# ML estimates for materials that may not exist (not first-principles results)

| formula | space group | method | remark | result |
|---|---|---|---|---|
| Ba<sub>2</sub>CdGa<sub>7</sub> | P-4m2, No. 115 | ML-r2SCAN meta-GGA | - | square root of the mean-square Fermi velocity 7.01 ×10⁵ m/s |
| cubic CoSi (110) contact to monoclinic Ga<sub>2</sub>S<sub>3</sub> (010) | - | ML-r²SCAN+rVV10 with HSE06 band edges | this method failed a lab check | p-type Schottky barrier height 1.58 eV |
| MgTiN2 | P3m1 | ML-r2SCAN meta-GGA | - | IR intensity of the most intense mode 4586 km/mol |
| CeHf<sub>3</sub>Zr<sub>4</sub>O<sub>16</sub> | I-4m2, No. 119 | ML-r²SCAN shifted to the HSE06 gap | - | ideal solar cell efficiency η (thickness L = 0.5 μm, direct absorption) 0.1 % |
| Li<sub>9</sub>TaNb<sub>2</sub>Se<sub>9</sub>S<sub>3</sub> | Pm, No. 6 | ML-r2SCAN meta-GGA | - | equivalent Debye temperature for the first phonon frequency moment 395 K |
| Sr<sub>7</sub>Mn<sub>7</sub>Nb<sub>5</sub>Cu<sub>7</sub>Ge<sub>18</sub> | P-1, No. 2 | ML-r2SCAN meta-GGA | - | σ<sub>abs</sub>/V for a small spherical nanoparticle in water at λ = 400–700 nm 13.0 μm²/μm³ |
| Ti2ZnGa | P4/mmm | ML-r2SCAN meta-GGA | - | mean atomic volume 15.5 Å³/atom |
| BaV8O16 | P-1 | ML-r2SCAN meta-GGA | - | T<sub>MF</sub> 439 K |
| Hf<sub>2</sub>Nb<sub>2</sub>MoIr<sub>3</sub>Rh<sub>8</sub> | R-3m, No. 166 | ML-r2SCAN meta-GGA | - | Ranganathan–Ostoja-Starzewski anisotropy index 0.205 |
| Mn<sub>2</sub>Fe<sub>3</sub>W(AsO<sub>4</sub>)<sub>6</sub> | R3, No. 146 | ML-r²SCAN+U | - | in-plane (ab) electron effective mass 18.4 m0 |
| Cu<sub>2</sub>FeSc<sub>2</sub>RhO<sub>7</sub> | R3m, No. 160 | ML-r²SCAN+U | - | estimated electronic band gap E<sub>g</sub> with SOC included 1.02 eV |
| K<sub>6</sub>RuO<sub>5</sub>Cl | I-4m2, No. 119 | ML-r²SCAN+U | - | m* of holes parallel to the (001) plane 16.1 m0 |